Q: What does ML-r²SCAN+U give for Bi2AlCrO6 (R3) (absolute temperature 300 K)?
A: The lattice thermal conductivity at a grain size of 100 nm is 2.91 W/(m·K).